LaNiPd2Ga4 [R-3m] was studied in ML-r²SCAN, where its spectral reflectance R(λ) at 550 nm equals 48.1 %.

Ni9Al2Si [P4/mmm, tetragonal] was studied in ML-r²SCAN, where its imaginary dielectric function ε2 (interband only) at 1.25 eV equals 57.9.

Within ML-r²SCAN, Zr8MnAl2 [P4/mmm, tetragonal] is found to have an imaginary dielectric function ε2 (interband only) at 1 eV of 47.6.

SeTeO2 [P1, triclinic] (evaluated at temperature T = 300 K) was studied in ML-r²SCAN+rVV10, where its τ_median of heat-conducting phonons equals 5.3 ps.

Within ML-r²SCAN, HfCo4Te2 [P4_2/mnm, tetragonal] is found to have an elastic tensor component C12 of 62 GPa.

Within ML-r²SCAN+rVV10 and r²SCAN, Sb3AsS6 [Pmn2_1, orthorhombic] is found to have an IIR of the strongest band of 2119 km/mol.

ZnMnO3 [R3c, rhombohedral] was studied in ML-r²SCAN, where its Δn equals 0.093.

UAg2Sn2 [P4/nmm, tetragonal] was studied in ML-r²SCAN, where its total DOS at the Fermi energy calculated with SOC equals 0.434 per eV per atom.

MoNbN [P4/nmm, tetragonal] was studied in ML-r²SCAN, where its phonon contribution to the Helmholtz free energy (T = 1000 K) equals -238 meV per atom.

Within ML-r²SCAN+rVV10, the Al-terminated Ti2AlC(0001) (211 MAX structure)/Sb(0001) interface (remark: this method failed a lab check) is found to have a contact angle (CA) of 0 degrees.

Hf2GeB [P63/mmc] was studied in ML-r²SCAN, where its bulk modulus equals 144 GPa.

Within ML-r²SCAN, Cu9VBi2 [P4/mmm, tetragonal] is found to have a DOS(EF) of 0.378 per eV per atom.

Within ML-r²SCAN, HfPd6Ge [P-3m1] is found to have a spectral reflectance R(λ) at 550 nm of 57.6 %.

Within ML-r²SCAN, Y2Ga3Ag [Cm] is found to have a bulk modulus of 81 GPa.

Te on Zn's site in Zn4TeSe3 [P-43m] was studied in ML-DD-RSH-CAM (remark: further charges may be stable), where its transition level ε(0/+) measured down from the CBM equals 1.53 eV.

Within ML-r²SCAN, a neutral Sr vacancy in Sr11Mg2Si10 [C2/m] (Sr-rich) is found to have a net magnetic moment change Δμ of 0.00 μ_B.